* Sc2Rh5GaP2 (P4/mbm): ML-r²SCAN spectral reflectance R(λ) at 550 nm 50 %
* La4Ir7Ni6 (Im-3m, #229): ML-r²SCAN spectral reflectance R(λ) at 550 nm 57 %
* In2Si3Bi4Pd14Pt (Amm2, #38): ML-r²SCAN spectral reflectance R(λ) at 550 nm 60 %
* Ti6CoP2 (P-62m, #189): ML-r²SCAN spectral reflectance R(λ) at 550 nm 54 %
* Ta2Mg (Cmcm, #63): ML-r²SCAN spectral reflectance R(λ) at 550 nm 58 %
* La2YPd2AuIn3 (Amm2, #38): ML-r²SCAN spectral reflectance R(λ) at 550 nm 53 %
* La4Pd12Sn (Im-3m, #229): ML-r²SCAN spectral reflectance R(λ) at 550 nm 47 %
* LaPtO3 (R-3c): ML-r²SCAN spectral reflectance R(λ) at 550 nm 23 %
* Mo4AuAlO (P-4m2, #115): ML-r²SCAN spectral reflectance R(λ) at 550 nm 57 %
* Ti5MoC6 (C2/m, #12): ML-r²SCAN spectral reflectance R(λ) at 550 nm 46 %
* AgIn4SnSe8 (R3): ML-r²SCAN spectral reflectance R(λ) at 550 nm 29 %
* ZrRh6Sn5 (Cmmm, #65): ML-r²SCAN spectral reflectance R(λ) at 550 nm 50 %
* CaLiAgAl (I4mm, #107): ML-r²SCAN spectral reflectance R(λ) at 550 nm 72 %
* Ti2TaC2 (C2/c, #15): ML-r²SCAN spectral reflectance R(λ) at 550 nm 47 %
* Y3Pt3In2Sn (Amm2, #38): ML-r²SCAN spectral reflectance R(λ) at 550 nm 50 %
* Co2NiSn (I4/mmm): ML-r²SCAN spectral reflectance R(λ) at 550 nm 56 %